According to ML-HSE06 + SOC, an In0.1875Al0.1875Ga0.625N/Al0.9375Ga0.0625N heterostructure, coherently strained to (0001)-oriented GaN (remark: this method failed a lab check) has a hole barrier from the first layer into the second of 0.58 eV.
According to ML-HSE06 + SOC, a ZnSe/Si0.25Ge0.75 heterostructure, coherently strained to (110)-oriented GaAs (remark: this method failed a lab check) has a hole barrier from the first layer into the second of -1.41 eV.
According to ML-HSE06 + SOC, In0.3125Al0.6875P/Si on GaAs(001) (remark: this method failed a lab check) has a hole barrier from the first layer into the second of -0.63 eV.
At the ML-HSE06 + SOC level, a GaN/In0.1875Al0.25Ga0.5625N heterostructure, coherently strained to (0001)-oriented Al0.5625Ga0.4375N (remark: this method failed a lab check) shows a hole barrier from the first layer into the second of -0.05 eV.